# Predictions of a model fitted to DFT for real and hypothetical materials

tetragonal As4La2Ni3Zr (P-4m2, no. 115)
functional: ML-DFT (r2SCAN)
interband ε2 at 3 eV: 12.1

orthorhombic O8RuSr4Ti (Cmmm, no. 65)
functional: ML-r2SCAN+U
hole density-of-states effective mass: 3.9 m_0

KRb2Na14Al11Cu2O26 (I4mm)
functional: ML-DFT (r2SCAN)
zero-point energy (ZPE): 67.3 meV per atom

BaBVO5 (P-1)
functional: ML-DFT (r2SCAN)
highest long-wavelength LO phonon frequency ωLO: 1169 1/cm

orthorhombic HfRhTa (Pmmn, no. 59)
functional: ML-DFT (r2SCAN)
resistivity scaling figure of merit ρλ for the best axis: 8.0 ×10⁻¹⁶ Ω m²

orthorhombic O16Sc4TeTi4 (Pmmm, no. 47)
functional: ML-DFT (r2SCAN)
largest phonon band gap: 4 1/cm

monoclinic PPdZr2 (P21/m, no. 11)
functional: ML-DFT (r2SCAN)
optical reflectivity R at 633 nm: 46.7 %

rhombohedral AgRh3Y8 (R-3m, no. 166)
functional: ML-r2SCAN+rVV10
ρ0 × λ: 25.3 ×10⁻¹⁶ Ω m²

CaPd4Sb2 (P42/mnm)
functional: ML-DFT (r2SCAN)
resistivity–mean free path product along the worst axis: 23.0 ×10⁻¹⁶ Ω m²

monoclinic Cu5InLi4 (C2/m, no. 12)
functional: ML-DFT (r2SCAN)
interband ε2 at 3 eV: 5.50

Pd(111) [Fm-3m] grown on BaTiO3(11-20) [R3m]
functional: ML-r2SCAN+rVV10
interface dipole Δ: 1.15 eV

monoclinic FeGa2In6 (P21/c, no. 14)
functional: ML-DFT (r2SCAN)
Fermi-level density of states: 0.413 per eV per atom

orthorhombic GeHf9S25Sr6 (Imm2, no. 44)
functional: ML-r2SCAN+rVV10
vibrational Helmholtz energy A_vib at 200 K: 12.6 meV per atom

tetragonal CrGa2Mn5 (I4/mmm, no. 139)
functional: ML-DFT (r2SCAN)
real part of the dielectric function at 633 nm: 1.7

MoNi4Al3 (R-3m)
functional: ML-DFT (r2SCAN)
optical reflectivity R at 650 nm: 51.9 %

hexagonal Ga3PtRhSiZn3 (P-6, no. 174)
functional: ML-DFT (r2SCAN)
smallest intraband plasma frequency: 4.75 eV

monoclinic Mn4Mo4Ti4Y (Cm, no. 8)
functional: ML-DFT (r2SCAN)
vibrational Helmholtz energy A_vib at 100 K: 31.5 meV per atom

orthorhombic Cr8Nb3Si8 (Pnma, no. 62)
functional: ML-DFT (r2SCAN)
cohesive energy (E_coh): 4.82 eV atom⁻¹

rhombohedral Cd2LiNbO6 (R-3, no. 148)
functional: ML-DFT (r2SCAN)
electron effective mass along c: 2.11 m_0

trigonal CNP2Zr4 (P-3m1, no. 164)
functional: ML-DFT (r2SCAN)
real part of the dielectric function at 633 nm: 4.0

LaIrPtSi2 (P4/nmm)
functional: ML-DFT (r2SCAN)
R_min at the reflectivity dip: 39.9 %

AgKO (P4/nmm), (100) surface
functional: ML-DFT (r2SCAN)
mean tensile surface stress (τ11 + τ22)/2: 0.30 N/m

K6PdSn2 (R-3m)
functional: ML-DFT (r2SCAN)
vibrational Helmholtz energy A_vib at 200 K: -31.4 meV per atom

cubic SnZr3 (Pm-3m, no. 221)
functional: ML-r2SCAN+rVV10
Young's modulus: 121 GPa